Estimates, from a fitted model

Table. ML-estimated thermal conductivity [W m⁻¹ K⁻¹].
cubic TmZnSb (F4̄3m), 13.8
K₉InB₃P₇, 1.50
Ba₀.₉₇Be₀.₀₃Se, 3.17
Sr1.008Mg0.9643Ag0.0197Co0.005Hg0.003C2O6, 3.57
Y₁.₈Fe₀.₂Ru₂O₇, 3.79
GdTl₂GaS₄, 0.69
Mn₃Cr₃Sb₄, 4.72
Sr3Zr2Se7, 0.86
Eu₆Br₁₃, 1.02
Ti₃.₇Zr₁.₃Pd₃, 17.4
K₉PbSb₉S₁₉, 0.87
RbLaTi2O6, 2.10
Tb₂CuO₄, 6.3
Na₂CoV₂H₂O₆, 2.82
Cs2SiAg2Se4, 0.333
Cd₀.₇Cu₀.₃Br, 0.80
Ge₀.₅Si₀.₅O₂, 8.1
Na₅Ga₂SiAs₅, 1.35
Ca₁.₀₀₈Mg₀.₉₈₄Fe₀.₀₀₅Mn₀.₀₀₀₇Cd₀.₀₀₂₃C₂O₆, 5.6
Cu₃NbS₃.₈₆Se₀.₁₄, 3.64
AgSb₂, 16.6
NiAsO, 20.5
CsK₂I₃, 1.17
Nd6Mo13 (C2/c), 16.5
orthorhombic RbLiSe (Pnma), 1.45
SiMnAl₃, 6.7
CeSi₁₂Pd₄, 11.4
Ti3Ni3P4, 6.2
Cs₃AsSe₄, 0.61
Sr4Hf3S10, 1.17
Cu0.256Tl0.064Bi2Se3, 0.62
BeSiP₂, 65